ML estimates for real and hypothetical materials:

We ran ML-r²SCAN on the lanthanum gold arsenide La3Au3As4 (No. 220) and found that its ε(0) is 31.8.

When YHTe (No. 187) is calculated with ML-r²SCAN, the ε(0) is 15.4.

We ran ML-r2SCANh on the titanium iridium oxide TiIrO4 (No. 15) and found that its ε(0) is 37.0.

We ran ML-r²SCAN on Zn2Ba2As2O (No. 12) and found that its ε(0) is 21.5.

We ran ML-HSE on the strontium molybdenum oxide Sr3Mo2O9 (No. 15) and found that its ε(0) is 49.1.

When Sn3SiO5 (No. 5) is calculated with ML-PBE0, the ε(0) is 23.6.

When the gallium lutetium phosphide GaLu3P4 (No. 215) is calculated with ML-HSEsol, the ε(0) is 14.1.

When HgSnTl2CaSO10 (No. 12) is calculated with ML-r2SCAN and HSE06, the ε(0) is 14.8.

When Ga2ZnO3S (No. 1) is calculated with ML-r²SCAN, the ε(0) is 8.4.

When the vanadium mercury ruthenium oxide V2HgRuO8 (No. 6) is calculated with ML-r²SCAN, the ε(0) is 20.9.

We ran ML-r²SCAN on BaAgSF (P4/nmm) and found that its ε(0) is 15.9.

We ran ML-r2SCAN and PBEsol+U on Fe2Cu2Ba3O5Se2 (No. 139) and found that its ε(0) is 25.1.

When the iridium cadmium thallium hydride IrCdTlH6 (No. 149) is calculated with ML-r2SCAN and r2SCAN+rVV10, the ε(0) is 13.6.

We ran ML-r2SCAN+rVV10 and HSE06 on the potassium cerium selenide KCeSe2 (No. 166) and found that its ε(0) is 10.6.

We ran ML-PBE0 on CdZn2O3 (Cmc21) and found that its ε(0) is 9.5.

When W4Mo2Fe3GaAl2O24 (No. 12) is calculated with ML-r2SCAN+U and PBEsol+U, the ε(0) is 24.7.